Learned estimates of DFT results for possibly hypothetical materials:

- monoclinic La2I2Br (space group C2/m): ML-HSE06 hybrid DFT estimated E_gap 0.6 eV